ML estimates for real and hypothetical materials (not simulated directly)

compound	symmetry	case	functional	remark	result
amorphous Ta41La35Hf24 oxide	-	-	ML-r2SCAN with HSE06's shift	a learned potential made the glass; this method failed a lab check	predicted Tauc-plot optical bandgap 5.1 eV
Y₂PtAl₃	P6₃/mmc	-	ML-r²SCAN	-	bulk modulus B 105 GPa
Cr₅Se₈ (111̄) surface	C2/m	-	ML-r²SCAN	-	work function 5.3 eV
KLiMgTe₂ (101̄0) surface	P3m1	-	ML-r2SCAN+rVV10	-	surface formation energy 0.4 J m-2
Ru₈Co	P4/mmm	-	ML-r²SCAN	-	predicted band-gap energy 0.0 eV
GePS	C2/m	S vacancy defect, under the most favorable growth conditions for the defect	ML-r2SCAN+rVV10 with HSE06 band edges	further charges may be stable	formation energy for E_F in the middle of the band gap 1.0 eV
two-layer SnSb₂Te₄	-	-	ML-r2SCAN+rVV10	this method failed a lab check	work of adhesion 0.33 J m-2
Rb₂CaSnGeTe₄	Cm	-	ML-r2SCANh	-	ε_inf 7.6